# Surrogate-model predictions for possibly hypothetical materials (not calculations)

Calculations on trigonal Sc4Ga2CN in P-3m1 with ML-r2SCAN yield a modulus of elasticity in shear of 72 GPa.

Calculations on triclinic CuTmF5 in P-1 with ML-HSE06 (remark: 4f levels left out) yield an estimated energy band gap of 5.09 eV.